Machine-learning estimates, not calculations

Within ML-estimated r2SCAN+rVV10, the InSe(0001) [P-6m2]/hexagonal MoS2(0001) interface is found to have a work of separation per unit area of 0.25 J m⁻².
Within ML-estimated r2SCAN+rVV10, the tetragonal LaSF(101)/orthorhombic Sr3Sn2O7(100) interface is found to have a work of separation per unit area of 0.83 J m⁻².
P6/mmm TaB2(0001) on P63/mmc ZrNi3(0001) was studied in ML-estimated r2SCAN+rVV10, where its work of separation per unit area equals 4.97 J m⁻².
Within ML-estimated r2SCAN+rVV10, Pd(001) on Mo-ended Mo3Si(001) (A15 structure) (remark: this method has passed no lab check, and failed one on pairs that react) is found to have an interface separation energy of 4.42 J m⁻².